{"formula": "Pd4MgSb", "sg": "C2/m", "xc": "ML-DFT-r2SCAN", "−ε_1/ε_2 at 633 nm": 0.59}
{"formula": "TaAu4As", "sg": "F-43m", "xc": "ML-DFT-r2SCAN", "−ε_1/ε_2 at 633 nm": 0.05}
{"formula": "Yb2Pu2Te4S3", "sg": "R3m", "xc": "ML-DFT-r2SCAN", "−ε_1/ε_2 at 633 nm": 0.00}
{"formula": "Ce3Nd9Pd4", "sg": "R-3", "xc": "ML-DFT-r2SCAN", "−ε_1/ε_2 at 633 nm": 0.32}
{"formula": "Tm2Mg6Sc4Co3Ag6Au3", "sg": "P4/mmm", "xc": "ML-DFT-r2SCAN", "−ε_1/ε_2 at 633 nm": 0.47}
{"formula": "N2Sr3Pt2", "sg": "C2/m", "xc": "ML-DFT-r2SCAN", "−ε_1/ε_2 at 633 nm": 0.02}
{"formula": "SrAg5B7", "sg": "Imm2", "xc": "ML-DFT-r2SCAN", "−ε_1/ε_2 at 633 nm": 0.26}
{"formula": "V3MoRu2", "sg": "Cmmm", "xc": "ML-DFT-r2SCAN", "−ε_1/ε_2 at 633 nm": 0.01}
{"formula": "In2AlSe4", "sg": "Pmm2", "xc": "ML-r2SCAN+rVV10", "−ε_1/ε_2 at 633 nm": 0.00}
{"formula": "ordered Mg0.5Zn1.5Al", "sg": "P6/mmm", "xc": "ML-DFT-r2SCAN", "−ε_1/ε_2 at 633 nm": 1.01}
{"formula": "Mg2Ni9Ga4", "sg": "P-3m1", "xc": "ML-DFT-r2SCAN", "−ε_1/ε_2 at 633 nm": 0.56}
{"formula": "Hf6MnZn5", "sg": "Immm", "xc": "ML-DFT-r2SCAN", "−ε_1/ε_2 at 633 nm": 0.00}
{"formula": "Y3Hf2Pd4", "sg": "P-3m1", "xc": "ML-DFT-r2SCAN", "−ε_1/ε_2 at 633 nm": 0.40}
{"formula": "Ca6TiGa4Co10Ge12", "sg": "C2", "xc": "ML-DFT-r2SCAN", "−ε_1/ε_2 at 633 nm": 0.02}
{"formula": "BaRhIn4", "sg": "Cmcm", "xc": "ML-DFT-r2SCAN", "−ε_1/ε_2 at 633 nm": 0.70}
{"formula": "SrY5Ni4", "sg": "P4/mmm", "xc": "ML-DFT-r2SCAN", "−ε_1/ε_2 at 633 nm": 0.28}